ML-DFT-r2SCAN gives La2YTe2Se (P21/c) a mass per unit volume of 6.30 g/cm^3.